Machine-learning estimates, not calculations

* 4H-SiC (P6₃mc, no. 186), copper-oxygen pair (Cuᵢ–Oᵢ): ML-predicted DFT-HSE06 association energy (Fermi energy at the conduction band edge, energy released on pairing) 0.62 eV